Predictions of a model fitted to DFT

Within ML-r²SCAN, amorphous As71Si10O19 (remark: a learned potential made the glass) is found to have a static dielectric constant of 13.2. Within ML-r²SCAN, Dy6Ir2Sn (Immm) is found to have a plasma frequency of 1.71 eV. the interface between Be$_{3}$Zn and amorphous ZrO$_{2}$, with 7 O/nm² at the interface was studied in ML-r²SCAN (remark: a learned potential made the glass; this method failed a lab check), where its effective work function equals 3.65 eV. Within ML-r²SCAN, hexagonal La$_{3}$Ga$_{9}$AgPd (P6$_{3}$/mmc) is found to have an estimated band gap of 0.00 eV. Within ML-r²SCAN+rVV10, the ML ZrS$_{2}$/Tl (0001) interface is found to have a unrelaxed work of separation of 0.64 J/m². amorphous Se-Ge-Sn (27 at.% Ge and 17 at.% Sn, balance Se) was studied in ML-r²SCAN (remark: a learned potential made the glass), where its static dielectric constant equals 23.0. the Al$_{0.25}$Ga$_{0.75}$Sb/InAs$_{0.9375}$Sb$_{0.0625}$ heterojunction, (001) orientation, at the in-plane lattice constant of InP was studied in ML-HSE06 + spin-orbit coupling (remark: this method failed a lab check), where its electron barrier from the first layer into the second equals -1.10 eV. orthorhombic Dy$_{6}$Ni$_{2}$Ga (Immm) was studied in ML-r²SCAN, where its shear modulus equals 26.2 GPa. the interface between W$_{3}$In and amorphous SiO$_{2}$ was studied in ML-r²SCAN (remark: a learned potential made the glass), where its unrelaxed work of separation equals 0.34 J/m². A Sn-for-Mg substitution ($\mathrm{Sn_{Mg}}$) in orthorhombic MgV$_{2}$O$_{6}$ (Pbcn) (growth conditions giving the lowest defect formation energy) was studied in ML-r²SCAN with HSE06 band edges (remark: further charges may be stable), where its formation energy with Fermi level in mid gap equals -0.50 eV. Within an ML model of a dielectric-dependent hybrid + spin-orbit coupling, the K$_{0.5}$Ag$_{0.5}$SbO$_{3}$/NaTa$_{0.5}$Sb$_{0.5}$O$_{3}$ heterojunction, (001) orientation, at the in-plane lattice constant of KTaO$_{3}$ (remark: this method failed a lab check) is found to have an electron barrier from the first layer into the second of 2.84 eV. cubic Li$_{2}$Mg$_{2}$ScAgBr$_{8}$F$_{8}$ (Fm-3m) was studied in ML-r²SCAN (remark: without LO-TO splitting), where its highest zone-center phonon frequency equals 499 cm-1. Within ML-r²SCAN+rVV10 with HSE06 band edges, the ML GaS/TiN (100) interface (remark: this method failed a lab check) is found to have an electron barrier of 0.23 eV. Within ML-r²SCAN with HSE06 band edges, a native O interstitial ($\mathrm{O_{i}}$) in orthorhombic SrBe$_{2}$Si$_{2}$O$_{7}$ (Pmn2$_{1}$) (growth conditions giving the lowest defect formation energy) (remark: further charges may be stable) is found to have a formation energy with Fermi level in mid gap of 2.64 eV. Within ML-r²SCAN+rVV10, amorphous N75Si25 oxynitride with 40% N (remark: a learned potential made the glass) is found to have a density of 2.96 g/cm³. the GaAs$_{0.9375}$Sb$_{0.0625}$/Ge heterojunction, (001) orientation, at the in-plane lattice constant of GaAs was studied in ML-HSE06 + spin-orbit coupling (remark: this method failed a lab check), where its electron barrier from the first layer into the second equals 0.05 eV. ZnTiO$_{3}$ (0001) (ilmenite structure) with an Ir (001) overlayer was studied in ML-r²SCAN+rVV10 with HSE06 band edges, where its electron barrier equals 2.30 eV. tetragonal RuGa$_{2}$Al (P4$_{2}$/mnm) was studied in ML-HSE06, where its estimated band gap equals 0.78 eV. Within ML-r²SCAN, the tetragonal PbAg$_{15}$ZnGa$_{8}$Al$_{7}$Te$_{32}$(100) surface (P-4) is found to have a surface energy of 0.35 J/m2. Within ML-r²SCAN+rVV10 with HSE06 band edges, Pm-3m TiTc(110) on Pm-3m SrZrO3(100) (remark: this method failed a lab check) is found to have an electron barrier of 1.27 eV. Within an ML model of a dielectric-dependent hybrid + spin-orbit coupling, the BaTiO$_{3}$/BiGa$_{0.5}$Y$_{0.5}$O$_{3}$ heterojunction, (001) orientation, at the in-plane lattice constant of LSAT (remark: this method failed a lab check) is found to have a hole barrier from the first layer into the second of -0.79 eV. the trigonal PdZn(10-10) surface (P-3m1) was studied in ML-r²SCAN+rVV10, where its work function equals 4.57 eV. Within ML-r²SCAN, Al and Ni on each other's sites in Ho5Ni2Al3 (Cmcm) (charge: 0) is found to have an energy to exchange two nearby atoms of 1.00 eV. Within ML-r²SCAN+rVV10, amorphous silicon magnesium titanium oxide (Mg/(Si+Mg+Ti) = 0.34, Ti/(Si+Mg+Ti) = 0.17) (remark: a learned potential made the glass) is found to have a Young's modulus of 91 GPa.